Surrogate-model predictions

[ML-r2SCAN+rVV10] CuAl2(110) on a VH2(110) substrate: work of interfacial separation = 2.4 J/m^2
[ML-r2SCAN+rVV10] Fd-3m Ca2Ta2O7(110) on Fd-3m Ge(111): work of interfacial separation = 0.7 J/m^2
[ML-r2SCAN+rVV10] BaMoO3(110) on a CoPt(100) substrate: work of interfacial separation = 1.7 J/m^2
[ML-r2SCAN+rVV10] Ta(110) on YSi(111) (CrB structure) (remark: this method has passed no lab check, and failed one on pairs that react): work of separation (WoS) = 3.2 J/m^2